Estimates, from a fitted model

Table. ML-estimated hardness [HV].
Sr<sub>2</sub>CeSi<sub>2</sub>, 342
FePdRhS, 297
Cu<sub>2</sub>SnSe<sub>2</sub>S, 243
GdWN<sub>2</sub> (Pnma), 1502
CuSi6, 753
FeAl3, 633
ErAlB<sub>4</sub>, 1882
Ti0.3Lu0.7C, 1438
Si<sub>2</sub>P<sub>2</sub>S, 665
V<sub>3.6</sub>Ge<sub>0.4</sub>, 746
TaMoC2, 1901
Ag0.11Cu0.99Pt0.83Pd0.14Bi0.97S2.96, 153
TbMn<sub>2.7</sub>Al<sub>0.3</sub>, 574
Ta<sub>0.7</sub>W<sub>0.3</sub>C (Fm-3m), 1592
La<sub>0.7</sub>Ho<sub>2.3</sub>NbO<sub>7</sub> (C222<sub>1</sub>), 848
NbC<sub>0.686</sub>N<sub>0.294</sub> (Fm-3m), 1935